# Estimates from a network trained on simulations (not first-principles results)

Pt3Pd (Pm-3m)
functional: ML-r2SCAN meta-GGA
unscreened plasma frequency: 7.45 eV

CsSmO2 (R-3m)
functional: ML-r²SCANh
E_form: -2.83 eV/atom

W16Sr7SbO48 (#1)
functional: ML-r²SCAN+U
modulus of elasticity in shear: 38.3 GPa

In3AsSe6 (P-1), Cl on Se's site
functional: ML-HSE06 hybrid DFT
remark: further charges may be stable
donor level (0/+) above E_v: 1.27 eV

Rh4FeY2B4 (#69), (011) surface
functional: ML-r2SCAN meta-GGA
r²SCAN ΔE_ads(O): -2.28 eV

Sn2Li2Ba (#139)
functional: ML-r2SCAN meta-GGA
E_form: -0.61 eV/atom

Zn2SnSiN4 (Pmn21), Bi on Sn's site
functional: an ML model of the study of a defect (r²SCAN, against HSE06's band edges)
remark: further charges may be stable
defect formation energy E_f (E_F at midgap, most favorable chemical potentials): 2.51 eV

Ga16Ru7Sc6 (#225), neutral vacancy on the Sc sublattice, Sc-rich growth conditions
functional: ML-r2SCAN meta-GGA
formation enthalpy: 2.42 eV

SrMgGe2O6 (C2/c), at 300 K
functional: ML-r2SCAN meta-GGA
lattice thermal conductivity κ_pure of isotopically pure material: 5.3 W m-1 K-1

LiBe7N5 (P63/mmc)
functional: ML-r2SCAN meta-GGA
effective mass of holes: 1.37 m₀

BaThN2 (P4/nmm)
functional: ML-r²SCAN, averaged at 300 K, over all directions
average hole effective mass: 0.71 m₀

GaRbC9Te2 (#69)
functional: ML-r2SCAN meta-GGA
resistivity ρ at 300 K: 14.4 μΩ cm